- Sn2Te3 [Pnma], (103) surface: ML-r2SCAN work function Φ 4.83 eV
- CrV2O7(130) surface [C2/c, no. 15]: ML-r2SCAN work function Φ 6.83 eV
- Zr4GaBi [P-6m2], (11-20) surface: ML-r2SCAN work function Φ 3.72 eV
- Ta6AlTe [Pm-3], (211) surface: ML-PBEsol work function Φ 3.93 eV
- LaPtB4(201) surface [Cmmm, no. 65]: ML-r2SCAN work function Φ 3.60 eV
- Tb2PtGa4Si2(103) surface [I4/mmm, no. 139]: ML-r2SCAN work function Φ 4.00 eV
- CoZrH [P4/mmm], (111) surface: ML-r2SCAN work function Φ 3.89 eV
- Ti5RhIr4(100) surface [P4/mmm, no. 123]: ML-r2SCAN work function Φ 3.98 eV